Estimates for ideal, clean interfaces

* P63/mmc AuSn(0001) on P4/nmm BiOF(001): surrogate r2SCAN+rVV10 (remark: this method failed a lab check: work of separation) work of separation (WoS) 0.34 J/m²
* Ti2N(210)/NaBr(100) stack: surrogate r2SCAN+rVV10 (remark: this method failed a lab check: work of separation) work of separation (WoS) 0.57 J/m²
* Li(100)/ErMg(100) stack: surrogate r2SCAN+rVV10 work of separation (WoS) 1.43 J/m²
* ZrSiSe(001)/LaMg(110) stack: surrogate r2SCAN+rVV10 work of separation (WoS) 1.42 J/m²
* Pm-3m NdZn(110) on Fm-3m BaSe(100): surrogate r2SCAN+rVV10 (remark: this method failed a lab check: work of separation) work of separation (WoS) 0.76 J/m²
* La(001) on Li2SiO3(100) (lithium metasilicate structure): surrogate r2SCAN+rVV10 (remark: this method failed a lab check: a work of adhesion's change between two substrates) interfacial cleavage energy 0.66 J/m²
* Y(0001)/KBr(001) stack: surrogate r2SCAN+rVV10 (remark: this method failed a lab check: a work of adhesion's change between two substrates) interfacial cleavage energy 0.44 J/m²
* Hf(10-10)/hexagonal BN(0001) stack: surrogate r2SCAN+rVV10 (remark: this method failed a lab check: work of separation) work of separation (WoS) 0.56 J/m²
* Os(10-11)/ZrNi3(10-10) stack: surrogate r2SCAN+rVV10 work of separation (WoS) 5.43 J/m²
* TiGa3(101)/CsGeI3(11-20) stack: surrogate r2SCAN+rVV10 (remark: this method failed a lab check: work of separation) work of separation (WoS) 0.95 J/m²
* CuInTe2(110)/KHgF3(110) stack: surrogate r2SCAN+rVV10 work of separation (WoS) 0.98 J/m²
* RbCaF3(110)/PtO2(010) stack: surrogate r2SCAN+rVV10 work of separation (WoS) 1.34 J/m²
* TaRu(101)/Ti2N(210) stack: surrogate r2SCAN+rVV10 work of separation (WoS) 4.1 J/m²
* Ir3Si(101)/InSe(0001) (P6_3/mmc) stack: surrogate r2SCAN+rVV10 (remark: this method failed a lab check: work of separation) work of separation (WoS) 0.95 J/m²
* RbI(100)/KAlF4(001) stack: surrogate r2SCAN+rVV10 work of separation (WoS) 0.24 J/m²
* Pm-3m YPd3(100) on P63/mmc BN(0001): surrogate r2SCAN+rVV10 (remark: this method failed a lab check: work of separation) work of separation (WoS) 0.66 J/m²